Estimated by a model fitted to DFT

Task: estimate the ML-estimated HSE06 result for C-site Na with an adjacent C vacancy in charge state +1 in SiC (3C).
Answer: migration energy 5.49 eV